Approximate values from a learned model for known or invented materials (not first-principles results):

Calculations on the Y2SiO5(001)–Mg(0001) interface with ML-r2SCAN+rVV10 with HSE06 band edges yield an electron barrier of 2.09 eV.
Calculations on a P42/mnm TaO2(100)/Pcca BiGaO3(100) junction with ML-r2SCAN+rVV10 (remark: this method failed a lab check) yield a work of separation of 1.87 J/m².